# Neural-network predictions

formula	space group	method	hole effective mass [m_0]
SrBiCuS3	Cmcm, orthorhombic	ML-r²SCAN	1.74